crystal; space group; method; result
SrMgGe2O6; C2/c; ML-r²SCAN; stiffness matrix element C44 60 GPa
NiMn(BO₃)₂; R-3; ML-r2SCAN+U+rVV10; constant-volume specific heat capacity at 298 K 0.65 J/g·K
RbNaSiF₆; Pnma; ML-r²SCAN; energy of cohesion 4.7 eV/atom
Ca₂Ni₄HfGa₃; P4mm; ML-r²SCAN; longitudinal elastic wave velocity (vl) 4.4 km s⁻¹